# Machine-learning estimates for known or invented materials

Calculations on Sr2FeGa7 [No. 115] with ML-DFT (r2SCAN) yield a reflectivity for light of wavelength 650 nm of 58 %.

With ML-DFT (r2SCAN), we obtain for YPd2 [No. 191] a reflectivity for light of wavelength 650 nm of 49 %.

Calculations on Ba2YAl4ZnInAu3 [No. 115] with ML-DFT (r2SCAN) yield a reflectivity for light of wavelength 650 nm of 56 %.

With ML-r2SCAN+rVV10, we obtain for Hg5Se4S [No. 156] a reflectivity for light of wavelength 650 nm of 29 %.